Surrogate-model predictions

Compound, Functional, Remark, Result
indium arsenide (110)/indium niobate (110) interface, ML-estimated r2SCAN+rVV10, -, separation work 0.68 J/m²
neodymium monotelluride (100)/ruthenium ditelluride (100) interface, ML-estimated r2SCAN+rVV10, this method failed a lab check: work of separation, separation work 1.16 J/m²
zinc fluoride (101)/niobium pentoxide (100) interface, ML-estimated r2SCAN+rVV10, -, separation work 1.93 J/m²
zirconium monosilicide (001)/magnesium chloride (0001) interface, ML-estimated r2SCAN+rVV10, this method failed a lab check: work of separation, separation work 0.3 J/m²
Im-3m Na(100) on Pm-3m Mg3NF3(100), ML-estimated r2SCAN+rVV10, this method failed a lab check: work of separation, separation work 0.57 J/m²
Ru5Si3 (110)/trigonal silicon nitride (10-10) interface, ML-estimated r2SCAN+rVV10, this method failed a lab check: work of separation, separation work 2.37 J/m²
chromium aluminum carbide (0001)/strontium (0001) interface, ML-estimated r2SCAN+rVV10, -, separation work 2.2 J/m²
zinc aluminate (110)/cubic cesium lead bromide (110) interface, ML-estimated r2SCAN+rVV10, -, separation work 0.63 J/m²
Pd3Sn (111)/gold (100) interface, ML-estimated r2SCAN+rVV10, -, separation work 2.59 J/m²
yttrium hexaboride (110)/palladium monosilicide (101) interface, ML-estimated r2SCAN+rVV10, -, separation work 2.35 J/m²
Fm-3m Ag(110) on P213 PtAl(110), ML-estimated r2SCAN+rVV10, -, separation work 2.38 J/m²
nickel subsulfide (10-11)/YPt3 (110) interface, ML-estimated r2SCAN+rVV10, -, separation work 2.59 J/m²
P-6m2 WC(11-20) on Fm-3m DyH2(110), ML-estimated r2SCAN+rVV10, -, separation work 2.99 J/m²
titanium diboride (0001)/HoTl (110) interface, ML-estimated r2SCAN+rVV10, -, separation work 3.59 J/m²
titanium disilicide (001) (Fddd)/PZT 50/50 (110) [perovskite (100)] interface, ML-estimated r2SCAN+rVV10, this method failed a lab check: work of separation, separation work 1.61 J/m²
Ta5B6 (010)/Co2MnSi (111) interface, ML-estimated r2SCAN+rVV10, -, separation work 5.46 J/m²
cubic germanium telluride (100)/barium zincate (01-12) interface, ML-estimated r2SCAN+rVV10, -, separation work 1.14 J/m²
TaRu (110)/barium zinc oxysulfide (001) interface, ML-estimated r2SCAN+rVV10, this method failed a lab check: work of separation, separation work 1.5 J/m²
rhodium (100)/strontium molybdate (001) interface, ML-estimated r2SCAN+rVV10, this method failed a lab check: work of separation, separation work 1.19 J/m²
iron (110) on platinum silicide (210), ML-estimated r2SCAN+rVV10, "this method has passed no lab check, and failed one on pairs that react", ideal work of separation (W_sep) 3.08 J/m²
Im-3m Fe(110) on P212121 GeF2(101), ML-estimated r2SCAN+rVV10, this method failed a lab check: work of separation, separation work 1.48 J/m²
tetragonal yttrium disilicide (101)/tantalum nitride (10-11) (P-6m2) interface, ML-estimated r2SCAN+rVV10, -, separation work 3.11 J/m²
Pna21 MgSiN2(100) on I-42d CuGaS2(101), ML-estimated r2SCAN+rVV10, -, separation work 1.42 J/m²
Fm-3m ZrN(100) on P4/mmm NbRu(110), ML-estimated r2SCAN+rVV10, -, separation work 3.55 J/m²
iron diselenide (101)/monoclinic gallium oxide (100) interface, ML-estimated r2SCAN+rVV10, -, separation work 0.43 J/m²
ScNi2 (110)/zirconium (0001) interface, ML-estimated r2SCAN+rVV10, -, separation work 4.22 J/m²
lanthanum monosulfide (100)/niobium arsenide (001) interface, ML-estimated r2SCAN+rVV10, -, separation work 2.16 J/m²
niobium digermanide (10-11)/iron platinum (100) interface, ML-estimated r2SCAN+rVV10, -, separation work 3.78 J/m²
LiPd (10-11)/ScRh3 (100) interface, ML-estimated r2SCAN+rVV10, -, separation work 3.16 J/m²
P-4m2 InGaAs2(100) [zincblende (110)] on Cmcm SnSe(010), ML-estimated r2SCAN+rVV10, -, separation work 0.42 J/m²
calcium (001) on sodium tantalate (010), ML-estimated r2SCAN+rVV10, this method failed a lab check: a work of adhesion's change between two substrates, ideal work of separation (W_sep) 1.05 J/m²
SrGa4 (101)/tantalum (110) interface, ML-estimated r2SCAN+rVV10, -, separation work 3.19 J/m²